Machine-learning estimates, not calculations

| Formula | System | Method | Remark | Transition level above valence band (-2/-3) [eV] |
|---|---|---|---|---|
| corundum (Al2O3) | calcium dopant on an aluminum site adjacent to a sodium dopant on an aluminum site | ML-estimated hybrid DFT (HSE06) | shallow levels aren't counted | 2.41 |